Surrogate-model predictions for real and hypothetical materials.

Crystal  Functional  Valence offset (film less substrate) [eV]
HfZrO₄(001) (P2₁) [ferroelectric hafnia (100)]/InSe(0001) (R3m) heterostructure  ML-r2SCAN+rVV10 with HSE06 band edges  -2.85